Machine-learning estimates, not calculations

## Pm-3m TbHg(110) on F-43m LiAlSi(110)
estimated r2SCAN+rVV10 results
remark: this method failed a lab check: work of separation
W_sep: 1.69 J m-2

## TbHg(110) [Pm-3m] on top of YbHg(111) [Pm-3m]
estimated r2SCAN+rVV10 results
W_sep: 1.88 J m-2

## ZrS(001) [P4/nmm] on top of MgPdF6(01-12) [R-3]
estimated r2SCAN+rVV10 results
remark: this method failed a lab check: work of separation
W_sep: 2.95 J m-2

## ScB12(110) [Fm-3m] on top of Sr2SnS4(100) [Ama2]
estimated r2SCAN+rVV10 results
remark: this method failed a lab check: work of separation
W_sep: 1.19 J m-2

## Pm-3m NdZn(100) on Fm-3m Ca(100)
estimated r2SCAN+rVV10 results
W_sep: 1.58 J m-2

## NbC(100) [Fm-3m] on top of Cu2CdGeS4(010) [Pmn21]
estimated r2SCAN+rVV10 results
remark: this method failed a lab check: work of separation
W_sep: 0.91 J m-2

## La(0001) [P63/mmc] on top of KCl(100) [Fm-3m]
estimated r2SCAN+rVV10 results
remark: this method failed a lab check: work of separation
W_sep: 0.38 J m-2

## TaAs(103) [I41md] on top of Ag3AsS3(11-20) [R3c]
estimated r2SCAN+rVV10 results
remark: this method failed a lab check: work of separation
W_sep: 0.98 J m-2

## Cmcm TaB(010) on P-3m1 CaI2(0001)
estimated r2SCAN+rVV10 results
remark: this method failed a lab check: work of separation
W_sep: 0.34 J m-2

## MoP2(111) [Cmc21] on top of Ac(110) [Fm-3m]
estimated r2SCAN+rVV10 results
W_sep: 2.33 J m-2

## Pca21 HfO2(100) on F-43m BeS(110)
estimated r2SCAN+rVV10 results
W_sep: 0.91 J m-2

## Ta6S(100) [C2/c] on top of NiSi2(110) [Fm-3m]
estimated r2SCAN+rVV10 results
W_sep: 3.05 J m-2

## SnF3(111) [Fm-3m] on top of MgSiAs2(100) [I-42d]
estimated r2SCAN+rVV10 results
W_sep: 1.21 J m-2

## Re(0001) [P63/mmc] on top of NaBiO3(0001) [R-3]
estimated r2SCAN+rVV10 results
remark: this method failed a lab check: work of separation
W_sep: 4.58 J m-2

## Zn(0001)/anti-CdI2-type Nb2C(01−11)
estimated r2SCAN+rVV10 results
remark: this method has passed no lab check, and failed one on pairs that react
W_sep: 2.62 J m-2

## ScNi2(100) [Fd-3m] on top of RbTmO2(0001) [R-3m]
estimated r2SCAN+rVV10 results
remark: this method failed a lab check: work of separation
W_sep: 0.41 J m-2

## Te(10-10) [P3121] on top of Pb2ZrTiO6(110) [I4mm] [perovskite (100)]
estimated r2SCAN+rVV10 results
W_sep: 0.42 J m-2

## Cu2SnTe3(010) [Imm2] on top of LaLuO3(001) [Pnma]
estimated r2SCAN+rVV10 results
remark: this method failed a lab check: work of separation
W_sep: 1.04 J m-2

## CuS(0001) [P63/mmc] on top of TiAl(101) [P4/mmm]
estimated r2SCAN+rVV10 results
W_sep: 3.19 J m-2

## SrHg(110) [Pm-3m] on top of YSi(001) [Cmcm]
estimated r2SCAN+rVV10 results
W_sep: 1.33 J m-2

## In(110) [I4/mmm] on top of ZnO(10-10) [P63mc]
estimated r2SCAN+rVV10 results
remark: this method failed a lab check: work of separation
W_sep: 1.08 J m-2

## Fm-3m KCl(110) on I41/amd LuVO4(100)
estimated r2SCAN+rVV10 results
W_sep: 0.65 J m-2

## YSe(100) [Fm-3m] on top of SnO2(110) [P42/mnm]
estimated r2SCAN+rVV10 results
remark: this method failed a lab check: work of separation
W_sep: 2.57 J m-2

## CaAg(001) [Cmcm] on top of CoGe2(201) [Cmce]
estimated r2SCAN+rVV10 results
W_sep: 1.89 J m-2